Estimates, from a fitted model

For each compound: ML-estimated Young's modulus [GPa]; ML-estimated energy of formation [eV per atom]
Zr0.76Y0.24O1.926 221, -3.83
Gd0.9Eu0.1 45.5, -0.07
Ag2Te0.95S0.05 35.8, -0.11
Y2W3O12 62, -2.76
Ta5Ti3 96, -0.02
Cu2Ga0.06Ge0.94Se3 56, -0.31
ClMn4 107, -0.43
Cu2Ga0.16Ge0.84Se3 57, -0.32
SbN2H 67, 0.24
V2SnO7 [#205] 79, -2.20
ErMnGeO6 198, -2.45
Ba0.42Ni4Sb9.32Sn2.68 105, -0.26
Li7V0.5Nb0.5N4 136, -0.88
Rh0.2Ru0.8C0.91 316, 0.08
HoMn2Ge2 136, -0.54
Gd2Al2BaO7 227, -3.62
LiB2 171, -0.23
Mg7.62Ni16Ge5.38 161, -0.38
AlFe1.65Ni0.35B2 263, -0.38
Ti0.86Hf0.14N 451, -1.81
LiTbSi 116, -0.64
Ti0.04Hf0.96C0.96 [#225] 444, -1.09
Co2Cr0.3SSb2Sc0.7 159, -0.59
La0.4Ce0.6B6.2 307, -0.55